Neural-network predictions for possibly hypothetical materials (not simulated directly)

With ML-r2SCAN on a learned potential's paths, we obtain for cobalt vacancy hopping in V₂Fe₄Co₃C₃ [Imm2, No. 44] (path: the easiest) a migration energy barrier of 1.71 eV.
With ML-HSE06 on a learned potential's paths, we obtain for Lu migration by the vacancy mechanism in LuAsO4 [P2/c] (charge: 3, path: the easiest) a migration energy barrier of 2.68 eV.
Calculations on hafnium vacancy hopping in Sr₂Al₂HfO₇ [P4̄2₁m, No. 113] (ion charge: 2, path: the easiest) with ML-HSE06 on a learned potential's paths yield a migration energy barrier of 2.34 eV.
Calculations on boron vacancy hopping in In₃B₄ [Pmmm, No. 47] (path: the easiest) with ML-r2SCAN on a learned potential's paths yield a migration energy barrier of 1.35 eV.
Calculations on diffusion of interstitial calcium in calcium titanium oxide [Pm3̄m, No. 221] (ion charge: 2, path: the easiest) with ML-r2SCAN on a learned potential's paths yield a migration energy barrier of 0.84 eV.
With ML-HSE06 on a learned potential's paths, we obtain for nitrogen vacancy hopping in NaCl-type iron mononitride (ion charge: -3, path: the easiest) a migration energy barrier of 1.86 eV.
With ML-r2SCAN on a learned potential's paths, we obtain for oxygen vacancy hopping in Rb₂GeW₃O₁₂ [C2, No. 5] (ion charge: -2, path: the easiest) a migration energy barrier of 0.90 eV.
Calculations on diffusion of interstitial carbon in CoC₄ [P3̄m1, No. 164] (path: the easiest) with ML-r2SCAN on a learned potential's paths yield a migration energy barrier of 0.74 eV.
Calculations on lead vacancy hopping in PbSb₄S₇ [P3̄m1, No. 164] (ion charge: 2, path: the easiest) with ML-HSE06 on a learned potential's paths yield a migration energy barrier of 1.32 eV.
With ML-r2SCAN on a learned potential's paths, we obtain for magnesium vacancy hopping in magnesium selenide [F4̄3m, No. 216] (ion charge: 2, path: the easiest) a migration energy barrier of 0.77 eV.
With ML-HSE06 on a learned potential's paths, we obtain for Sr migration by the vacancy mechanism in SrMgTe2 [R-3m] (charge: 2, path: the easiest) a migration energy barrier of 1.05 eV.
With ML-r2SCAN+rVV10 on a learned potential's paths, we obtain for Nb migration by the interstitial mechanism in Nb3CrSe2I2Cl6 [Pmm2] (charge: 1, path: the easiest) a migration energy barrier of 0.98 eV.